Estimates for ideal, clean interfaces

HfB2(0001) on BeO(0001)A by estimated r2SCAN+rVV10 (remark: this method failed a lab check: work of separation) → work of separation 3.44 J/m²
MnTiO3(01-12) on B6O(01-12) by estimated r2SCAN+rVV10 → work of separation 2.68 J/m²
hexagonal NbN(10-10) on Co2FeAl(100) by estimated r2SCAN+rVV10 → work of separation 3.95 J/m²
Ni3S2(01-12) on LiRhO2(10-14) by estimated r2SCAN+rVV10 (remark: this method failed a lab check: work of separation) → work of separation 1.66 J/m²